| Formula | Space group | Method | Valence-band spin-splitting coefficient α [eV Å] |
|---|---|---|---|
| C20H16BrRuO | P-1 | ML-r2SCAN + SOC | 0.0000 |
| Cs₂K₂GeSO₇ | P1 | ML-r2SCAN + SOC | 0.0661 |
| K₃Li₆GeO₈ | P1 | ML-r2SCAN + SOC | 0.0627 |
| YBi₂O₄Cl | P4/mmm | ML-r2SCAN + SOC | 0.0000 |
| Mn₂H₄Rb₂Bi₂O₅ | P2₁/c | ML-r2SCAN + SOC | 0.0000 |
| CsYMo₂O₈ | P3̄m1 | ML-r2SCAN + SOC | 0.0000 |
| K₆IH₅ | C2/m | ML-r2SCAN + SOC | 0.0000 |
| YWN₃ | P2₁/m | ML-r2SCAN + SOC | 0.0000 |
| Ba2CaS3 | Fddd | ML-r2SCAN + SOC | 0.0000 |
| Tl₃Co(OH)₁₂ | R3̄ | ML-r2SCAN + SOC | 0.0000 |
| CoLa₇Br₁₂ | R3̄ | ML-r2SCAN + SOC | 0.0000 |
| Sr3Ca3P4O16 | Pma2 | ML-r2SCAN + SOC | 0.0370 |